Predictions of a model fitted to DFT for real and hypothetical materials (not calculations):

With ML-HSE06 + spin-orbit coupling, we obtain for the InAlP (18.75% In)/SiGe (37.5% Ge) heterojunction on a (110) GaAs substrate (remark: this method failed a lab check) a ΔEv (In0.1875Al0.8125P relative to Si0.625Ge0.375) of -1.01 eV.

Calculations on the GaPSb (62.5% Sb)/AlAs heterojunction on a (001) In0.6875Ga0.3125P substrate with ML-HSE06 + spin-orbit coupling (remark: this method failed a lab check) yield a ΔEv (GaP0.375Sb0.625 relative to AlAs) of 1.11 eV.

With ML-HSE06 + spin-orbit coupling, we obtain for the InGaAs (87.5% In)/AlAsSb (56.25% Sb) heterojunction on a (001) InAs substrate (remark: this method failed a lab check) a ΔEv (In0.875Ga0.125As relative to AlAs0.4375Sb0.5625) of -0.01 eV.

With ML-HSE06 + spin-orbit coupling, we obtain for the Al0.0625Ga0.9375As0.5625Sb0.4375/In0.25Al0.75As0.5Sb0.5 heterojunction on a (001) In0.25Ga0.75As substrate (remark: this method failed a lab check) a ΔEv (Al0.0625Ga0.9375As0.5625Sb0.4375 relative to In0.25Al0.75As0.5Sb0.5) of 0.15 eV.

With ML-HSE06 + spin-orbit coupling, we obtain for the Hg0.1875Mg0.8125S0.0625Se0.9375/ZnS heterojunction on a (001) ZnSe substrate (remark: this method failed a lab check) a ΔEv (Hg0.1875Mg0.8125S0.0625Se0.9375 relative to ZnS) of 0.12 eV.

Calculations on the InAsSb (6.25% Sb)/AlGaSb (62.5% Al) heterojunction on a (001) InAs0.9375P0.0625 substrate with ML-HSE06 + spin-orbit coupling (remark: this method failed a lab check) yield a ΔEv (InAs0.9375Sb0.0625 relative to Al0.625Ga0.375Sb) of -0.30 eV.

With ML-HSE06 + spin-orbit coupling, we obtain for the HgCdTe (31.25% Hg)/GaP heterojunction on a (110) CdTe substrate (remark: this method failed a lab check) a ΔEv (Hg0.3125Cd0.6875Te relative to GaP) of -0.24 eV.

Calculations on the Al0.3125Ga0.6875As0.875Sb0.125/Al0.4375Ga0.5625As0.625Sb0.375 heterojunction on a (110) GaAs substrate with ML-HSE06 + spin-orbit coupling (remark: this method failed a lab check) yield a ΔEv (Al0.3125Ga0.6875As0.875Sb0.125 relative to Al0.4375Ga0.5625As0.625Sb0.375) of -0.30 eV.

Calculations on the InAsP (6.25% P)/In0.4375Al0.5625As0.625P0.375 heterojunction on a (001) In0.82Al0.18As substrate with ML-HSE06 + spin-orbit coupling (remark: this method failed a lab check) yield a ΔEv (InAs0.9375P0.0625 relative to In0.4375Al0.5625As0.625P0.375) of 0.27 eV.

With ML-HSE06 + spin-orbit coupling, we obtain for InAs0.125P0.875/In0.75Al0.25As on GaSb(110) (remark: this method failed a lab check) a ΔEv (InAs0.125P0.875 relative to In0.75Al0.25As) of -0.17 eV.

Calculations on AlP0.25Sb0.75/In0.8125Ga0.1875As0.375P0.625 on InP(001) with ML-HSE06 + spin-orbit coupling (remark: this method failed a lab check) yield a ΔEv (AlP0.25Sb0.75 relative to In0.8125Ga0.1875As0.375P0.625) of 0.44 eV.

With ML-HSE06 + spin-orbit coupling, we obtain for the InGaAs (93.75% In)/MgS heterojunction on a (001) AlP0.3125Sb0.6875 substrate (remark: this method failed a lab check) a ΔEv (In0.9375Ga0.0625As relative to MgS) of 2.20 eV.

Calculations on the InAsP (25% P)/InAlAs (50% In) heterojunction on a (001) In0.8125Ga0.1875As substrate with ML-HSE06 + spin-orbit coupling (remark: this method failed a lab check) yield a ΔEv (InAs0.75P0.25 relative to In0.5Al0.5As) of 0.12 eV.

Calculations on the AlGaN (37.5% Al)/In0.0625Al0.8125Ga0.125N heterojunction on a (10−10) GaN substrate with ML-HSE06 + spin-orbit coupling (remark: this method failed a lab check) yield a ΔEv (Al0.375Ga0.625N relative to In0.0625Al0.8125Ga0.125N) of 0.22 eV.

With ML-HSE06 + spin-orbit coupling, we obtain for the GaSb/InGaSb (12.5% In) heterojunction on a (110) InAs0.625P0.375 substrate (remark: this method failed a lab check) a ΔEv (GaSb relative to In0.125Ga0.875Sb) of -0.07 eV.

With ML-HSE06 + spin-orbit coupling, we obtain for the InP/InAlSb (87.5% In) heterojunction on a (001) GaAs substrate (remark: this method failed a lab check) a ΔEv (InP relative to In0.875Al0.125Sb) of -1.59 eV.

Calculations on the InAsSb (25% Sb)/CdMgSe (87.5% Cd) heterojunction on a (110) GaSb substrate with ML-HSE06 + spin-orbit coupling (remark: this method failed a lab check) yield a ΔEv (InAs0.75Sb0.25 relative to Cd0.875Mg0.125Se) of 1.25 eV.

With ML-HSE06 + spin-orbit coupling, we obtain for the GaAs/InAlAs (87.5% In) heterojunction on a (001) GaSb substrate (remark: this method failed a lab check) a ΔEv (GaAs relative to In0.875Al0.125As) of 0.36 eV.

With ML-HSE06 + spin-orbit coupling, we obtain for the ZnMgTe (81.25% Zn)/InAs0.1875P0.75Sb0.0625 heterojunction on a (001) GaSb substrate (remark: this method failed a lab check) a ΔEv (Zn0.8125Mg0.1875Te relative to InAs0.1875P0.75Sb0.0625) of -0.10 eV.

Calculations on the ZnCdSe (56.25% Zn)/Zn0.5625Mg0.4375S0.3125Se0.6875 heterojunction on a (110) InP substrate with ML-HSE06 + spin-orbit coupling (remark: this method failed a lab check) yield a ΔEv (Zn0.5625Cd0.4375Se relative to Zn0.5625Mg0.4375S0.3125Se0.6875) of 0.38 eV.

With ML-HSE06 + spin-orbit coupling, we obtain for the ZnCdTe (6.25% Zn)/CdSeTe (50% Te) heterojunction on a (001) In0.5625Al0.0625Ga0.375As substrate (remark: this method failed a lab check) a ΔEv (Zn0.0625Cd0.9375Te relative to CdSe0.5Te0.5) of 0.43 eV.

Calculations on the GaPSb (87.5% Sb)/Al0.25Ga0.75As0.3125P0.6875 heterojunction on a (110) GaAs substrate with ML-HSE06 + spin-orbit coupling (remark: this method failed a lab check) yield a ΔEv (GaP0.125Sb0.875 relative to Al0.25Ga0.75As0.3125P0.6875) of 1.38 eV.

With ML-HSE06 + spin-orbit coupling, we obtain for the CdMgSe (12.5% Cd)/In0.5Al0.5As0.4375Sb0.5625 heterojunction on a (001) InP substrate (remark: this method failed a lab check) a ΔEv (Cd0.125Mg0.875Se relative to In0.5Al0.5As0.4375Sb0.5625) of -2.11 eV.

Calculations on the InGaN (31.25% In)/GaN heterojunction on a (0001) GaN substrate with ML-HSE06 + spin-orbit coupling (remark: this method failed a lab check) yield a ΔEv (In0.3125Ga0.6875N relative to GaN) of 0.38 eV.

Calculations on the InAlP (87.5% In)/Hg0.5Cd0.5S0.8125Te0.1875 heterojunction on a (001) GaAs substrate with ML-HSE06 + spin-orbit coupling (remark: this method failed a lab check) yield a ΔEv (In0.875Al0.125P relative to Hg0.5Cd0.5S0.8125Te0.1875) of -0.04 eV.

Calculations on CdS0.3125Se0.6875/Al0.1875Ga0.8125As0.875P0.125 on InAs0.3125P0.6875(110) with ML-HSE06 + spin-orbit coupling (remark: this method failed a lab check) yield a ΔEv (CdS0.3125Se0.6875 relative to Al0.1875Ga0.8125As0.875P0.125) of -0.95 eV.

Calculations on the InAlSb (12.5% In)/In0.8125Al0.1875As0.8125Sb0.1875 heterojunction on a (001) GaSb substrate with ML-HSE06 + spin-orbit coupling (remark: this method failed a lab check) yield a ΔEv (In0.125Al0.875Sb relative to In0.8125Al0.1875As0.8125Sb0.1875) of 0.22 eV.

With ML-HSE06 + spin-orbit coupling, we obtain for the GaAs/InGaP (62.5% In) heterojunction on a (001) AlAs substrate (remark: this method failed a lab check) a ΔEv (GaAs relative to In0.625Ga0.375P) of 0.42 eV.

Calculations on the Al0.6875Ga0.3125As0.6875P0.3125/AlP heterojunction on a (001) Al0.75Ga0.25As substrate with ML-HSE06 + spin-orbit coupling (remark: this method failed a lab check) yield a ΔEv (Al0.6875Ga0.3125As0.6875P0.3125 relative to AlP) of 0.42 eV.

Calculations on In0.1875Ga0.8125As/Si0.5Ge0.5 on Zn0.1875Mg0.8125S(001) with ML-HSE06 + spin-orbit coupling (remark: this method failed a lab check) yield a ΔEv (In0.1875Ga0.8125As relative to Si0.5Ge0.5) of -0.03 eV.

With ML-HSE06 + spin-orbit coupling, we obtain for GaN/In0.375Al0.5Ga0.125N on GaN(0001) (remark: this method failed a lab check) a ΔEv (GaN relative to In0.375Al0.5Ga0.125N) of -0.15 eV.

With ML-HSE06 + spin-orbit coupling, we obtain for Cd0.4375Mg0.5625S0.4375Te0.5625/Hg0.25Cd0.75Se on GaAs(001) (remark: this method failed a lab check) a ΔEv (Cd0.4375Mg0.5625S0.4375Te0.5625 relative to Hg0.25Cd0.75Se) of 0.19 eV.